Estimates, from a fitted model

Here, Mn3Co2Ge3O12 has an ML-estimated transverse acoustic velocity of 3.7 km/s.